Surrogate-model predictions

| compound | space group | system | functional | remark | result |
|---|---|---|---|---|---|
| monoclinic ZrO2 | P21/c | Al on Zr's site next to Sn on Zr's site | ML-predicted HSE06 | shallow levels aren't counted | (-/3-) CTL above the VBM 4.21 eV |
| GaAs | - | iron–zinc complex (Fe_{Ga}–Zn_{Ga}) | ML-estimated HSE06 | shallow levels aren't counted | (-/2-) CTL above the VBM 0.81 eV |
| CuAu-I ordered In0.5Ga0.5As | #115 | lithium–yttrium complex (Li_{In}–Y_{In}), ordered mixed crystal | ML-estimated HSE06 | shallow levels aren't counted | (-/2-) CTL above the VBM 0.23 eV |
| ZnGaInO4 | #10 | arsenic–lanthanum complex (As_{O}–La_{Zn}), ordered mixed crystal | ML-HSE06 | shallow levels aren't counted | (4+/3+) CTL above the VBM 0.77 eV |
| sinoite (Si2N2O) | - | chlorine–copper complex (Cl_{O}–Cu_{i}) | ML-estimated HSE06 | shallow levels aren't counted | (2+/0) CTL above the VBM 3.37 eV |
| ordered Hf0.5Zr0.5O2 | #7 | aluminum–manganese complex (Al_{Hf}–Mn_{Hf}), ordered mixed crystal | ML-estimated HSE06 | shallow levels aren't counted | (2-/3-) CTL above the VBM 3.03 eV |
| cubic Sc2O3 | - | fluorine–titanium complex (F_{O}–Ti_{Sc}) | ML-predicted HSE06 | shallow levels aren't counted | (+/0) CTL above the VBM 4.49 eV |
| rhombohedral AlLaO3 | - | calcium–lutetium complex (Ca_{La}–Lu_{La}) | ML-HSE06 | shallow levels aren't counted | acceptor ionization energy (0/-) 0.34 eV |
| low quartz (SiO2) | - | fluorine–oxygen complex (F_{O}–O_{i}) | ML-estimated HSE06 | shallow levels aren't counted | (+/0) CTL above the VBM 1.49 eV |
| diamond cubic Si | Fd-3m | interstitial Cr next to interstitial Li | ML-predicted HSE06 | shallow levels aren't counted | (2+/+) CTL above the VBM 0.63 eV |
| HfO2 | #29 | aluminum–arsenic complex (Al_{Hf}–As_{O}) | ML-HSE06 | shallow levels aren't counted | (-/2-) CTL above the VBM 2.99 eV |
| c-BN | - | sodium–vacancy complex (Na_{B}–Va_{B}) | estimated HSE06 | shallow levels aren't counted | (4-/5-) CTL above the VBM 4.77 eV |